Output of a DFT surrogate (not first-principles results).

According to ML-r2SCAN meta-GGA, NdCd₃N₃ (space group P2₁) (remark: 4f levels left out) has a predicted band gap Eg of 0.30 eV. At the ML-r²SCAN+rVV10 with HSE06 band edges level, γ′-Cu₃Al(100) on tetragonal CdZnTe₂(100) [zincblende (110)] (remark: this method failed a lab check) shows an electron barrier height of 0.58 eV. At the ML-r2SCAN meta-GGA level, a dilute Ru solute in Ga (space group I4/mmm) shows an enthalpy of dissolution of the solute from its elemental form of -0.46 eV. At the ML model of the study of a defect (r²SCAN+rVV10, against HSE06's band edges) level, interstitial H in GaAlSb2 (space group I-42d) (remark: further charges may be stable) shows a ΔHf of the defect at EF = E_VBM + Eg/2 in its most favorable growth limit of 1.69 eV. At the ML-QSGW level, KLi₃TiS₄ (space group P4̄3m) shows a predicted band gap Eg of 5.80 eV. According to ML-r2SCAN meta-GGA, Ni₃P₂ (space group I4/mmm) has a bulk modulus K of 176 GPa. At the ML-r2SCAN meta-GGA level, a Na₂Cu₂O₃(100) slab (space group C2/m) (from the bulk band edges) shows a VBM depth below vacuum of 2.77 eV. According to ML-r2SCAN meta-GGA, the (110) surface of Fe4SiP2 (space group I4/mcm) has an E_surf of 1.32 J/m². According to ML-r²SCAN with HSE06 band edges, a N(H) center in Ca₂IrH₅ (space group I4mm) (Δμ at the growth limit of lowest defect ΔHf) (remark: further charges may be stable) has a defect formation energy at mid-gap of 0.84 eV. At the ML-r²SCAN+rVV10 level, amorphous BSiAlOx (B:Si:Al = 44:44:12) (remark: a learned potential made the glass) shows a formation energy per atom (E_form) of -2.80 eV/atom. At the ML-r²SCAN+rVV10 level, C₉H₂₀I₄ClB (space group I4̄) shows an average electron effective mass of 1.95 m₀. At the ML-r²SCAN+rVV10 level, LiAl₃SiSb₂ (space group P3m1) (temperature: 300) shows an average LTC at 300 K excluding isotope scattering, from r2SCAN Boltzmann transport calculations of 7.8 W/m·K.